According to ML-r2SCAN+rVV10, amorphous La2O3-B2O3 (molar ratio 57:43) (remark: a learned potential made the glass) has a formation energy of -3.36 eV/atom.
At the ML-r2SCAN+rVV10 with HSE06 band edges level, a Cd(0001)/CaWO4(001) stack (remark: this method failed a lab check) shows an electron barrier of 0.70 eV.
According to ML-r²SCAN, a dilute Al solute in Cu (space group Fm-3m) has a heat of solution from its element of -0.76 eV.
According to ML-r²SCAN, the (110) surface of MgTiN2 (space group Pna21) has an ionization potential of 4.17 eV.